Surrogate-model predictions

We ran estimated HSE06 on a Mo–B defect pair (Mo_Ca–B_Ca) in cubic calcium fluoride (Fm-3m) (remark: shallow levels aren't counted) and found that its transition level above valence band (-2/-3) is 9.19 eV.